# Properties predicted by machine learning for possibly hypothetical materials (not first-principles results)

amorphous GeSiS (atomic ratio Ge:Si:S = 15:27:58) by ML-r²SCAN+rVV10 (remark: a learned potential made the glass) -> mass density (ρ) 2.33 g cm⁻³
amorphous Y40Zr26Sr25Si9 oxide by ML-r²SCAN+rVV10 (remark: a learned potential made the glass) -> mass density (ρ) 4.80 g cm⁻³
amorphous Ta72Hf21Ti7 oxide by ML-r²SCAN+rVV10 (remark: a learned potential made the glass) -> mass density (ρ) 7.70 g cm⁻³
amorphous Zr81Nb19 by ML-r2SCAN meta-GGA (remark: a learned potential made the glass) -> mass density (ρ) 6.82 g cm⁻³